Sr5Zr3O13 in P-3c1 by ML-r²SCAN => predicted smallest valence-to-conduction band separation at the same k-point 3.46 eV
Cs2InAsO4 in #36 by ML-r²SCAN => arithmetic mean of the phonon frequencies 254 1/cm
Co2Al3Ga in #64 by ML-r²SCAN => spectral reflectance R(λ) at 450 nm 44.4 %
Mg5Si3 in #140, (112)-oriented surface by ML-r²SCAN => mean in-plane tensile surface stress 0.88 N/m